Estimates from a network trained on simulations for materials that may not exist (not first-principles results).

orthorhombic Mg<sub>2</sub>LaTaN<sub>4</sub> (Pmn2<sub>1</sub>, #31) was studied in ML-HSE06, where its clamped-ion dielectric permittivity ε(∞) equals 5.14.
Within ML-r2SCAN and HSE06, Ba3TiO6 (P1) is found to have a clamped-ion dielectric permittivity ε(∞) of 3.46.
monoclinic potassium tantalum oxide (P2<sub>1</sub>, #4) was studied in ML-r2SCAN, where its clamped-ion dielectric permittivity ε(∞) equals 4.11.
monoclinic CuNi<sub>2</sub>O<sub>3</sub> (C2/m, #12) was studied in ML-HSE06, where its clamped-ion dielectric permittivity ε(∞) equals 5.38.